# Output of a DFT surrogate (not calculations)

compound  space group  functional  bulk modulus B$_0$ [GPa]
CsTcO2F4  Cm  ML-r²SCAN+rVV10  20.4
Zr3U3Se  Cmm2  ML-r²SCAN  93
Ca$_5$Al$_5$Sb  P$\bar{6}$m2  ML-r²SCAN  45.0
NH$_4$MoO$_3$(IO$_3$)  Pna2$_1$  ML-r²SCAN+U+rVV10  32.6
barium selenite  P2$_1$/m  ML-r²SCAN+rVV10  55
Cs$_3$CoH$_5$  I4/mcm  ML-r²SCAN  13.4
Ni$_4$Pt$_3$  R$\bar{3}$m  ML-r²SCAN  226
LiVAsPO$_7$  P2$_1$  ML-r²SCAN+U  70
SrMg$_3$Zn$_8$Ga$_4$N$_{12}$  P$\bar{1}$  ML-r²SCAN  146
YCa$_3$In$_8$  P3$_2$21  ML-r²SCAN  46.1
La$_2$NbAl$_4$V  I$\bar{4}$m2  ML-r²SCAN  75
K$_2$SO$_4$·H$_2$O  P2$_1$  ML-r²SCAN  27.1
LaMgAu2Sn  Imm2  ML-r²SCAN  80
GaTa3N4  P21  ML-r²SCAN  274
ZnFeOF$_3$  P2$_1$/m  ML-r²SCAN+U  91
MnFePoS  P212121  ML-r²SCAN+rVV10  30.2
Pd$_4$Co$_{15}$  P6$_3$/m  ML-r²SCAN  205
CdB$_2$Sb$_2$O$_7$  R32  ML-r²SCAN+rVV10  99
La$_2$Ni$_4$GaGe$_3$  P$\bar{4}$m2  ML-r²SCAN  118
Sc$_4$C$_2$S  R$\bar{3}$m  ML-r²SCAN+rVV10  97
RuWTe2  Cm  ML-r²SCAN  32.9
Ba2Na2Cr4SnF20  P21/c  ML-r²SCAN+U  50.6
AgHg2GaS4  Pmn21  ML-r²SCAN+D4  62
Lu$_2$O$_2$(O$_2$)  Fmmm  ML-r²SCAN  169